A machine-learned model estimated all of the following values to approximate the stated functional; they are not calculations or measurements. Some random noise has been added.

The entry for the Ga–Zr complex (Ga_{Ge}–Zr_{Ge}) in zinc blende Si₀.₅Ge₀.₅ (chemically ordered alloy) records the ML-predicted DFT-HSE06 pair binding energy for neutral defects (energy released on pairing) as 0.1 eV.
The ML-predicted DFT-HSE06 number for the pairing energy (neutral defects, positive if bound) of the Na(Si)–Zr(Ge) center in zinc-blende SiGe (alloy in an ordered configuration) is about 2.3 eV.
For Be on Si's site next to interstitial Sc in zinc-blende SiGe (F-43m, an ordered alloy), we find the ML-predicted DFT-HSE06 binding energy (positive if they attract) (between neutral defects) to be 2.2 eV.
Note on the C interstitial bound to a cluster of two Sn substituted next to a vacancy in diamond-cubic Ge (Fd-3m, no. 227) (remark: all defects neutral): stepwise interstitial binding energy with ML-predicted DFT-HSE06 is 4.3 eV.
We consider a vacancy with one S and three N on neighbouring lattice sites in diamond cubic Si (Fd-3m), for which the ML-predicted DFT-HSE06 cluster binding energy (isolated neutral vacancy and dopants minus the neutral cluster) is 10.0 eV.
When the Na-S pair (Na(Si)–S(i)) in zinc-blende Si0.5Ge0.5 (chemically ordered alloy) is treated with ML-predicted DFT-HSE06, the E_bind (> 0 is attractive) for neutral defects is 2.7 eV.
For a pair made of a substitutional palladium atom and a substitutional selenium atom in α-Ge, the ML-predicted DFT-HSE06 binding energy Eb (energy cost of separating the pair) for neutral pair from neutral constituents is 1.84 eV.
The ML-predicted DFT-HSE06 result for the complex binding energy (neutral defects, positive = bound) of the Hf-Nb pair (Hf$_\text{Si}$–Nb$_\text{i}$) in Si-I is 1.1 eV.
The predicted binding energy (positive if they attract) (between neutral defects) for Ag at an interstitial site neighboring substitutional O in silicon, using ML-predicted DFT-HSE06, is about 2.09 eV.
For substitutional titanium adjacent to the platinum interstitial (Ti(Ge)–Pt(i)) in diamond-cubic germanium (Fd-3m, no. 227), ML-predicted DFT-HSE06 gives the binding energy E_b (positive = bound) for neutral defects as 2.0 eV.
Turning to a vacancy whose nearest neighbours include two Zn and two As in diamond-cubic Ge (Fd-3m), the ML-predicted DFT-HSE06 total neutral-cluster binding energy amounts to 5.4 eV.
Within ML-predicted DFT-HSE06, the pairing energy (isolated defects minus complex) for neutral pair from neutral constituents for O_i–Pd_i in diamond cubic silicon (Fd-3m) comes to 0.8 eV.
